Task: estimate the ML-r²SCAN+rVV10 with HSE06 band edges result for a Li-for-Cd substitution in ordered Cd0.5Zn0.5Se (space group Cm, No. 8) (at the defect's most favorable μ limit) (remark: further charges may be stable).
Answer: defect formation energy of the -1 charge state for EF at the valence band edge 1.02 eV